Approximate values from a learned model for known or invented materials (not first-principles results):

Ti4Hf3ZnN8 (R-3m, rhombohedral); ML-DFT (r2SCAN); estimated band gap: 0.00 eV